Machine-learning estimates, not calculations

Pm-3m TbHg(111) on F-43m BN(111)A by estimated r2SCAN+rVV10 (remark: this method failed a lab check: work of separation) → work of separation 3.42 J/m²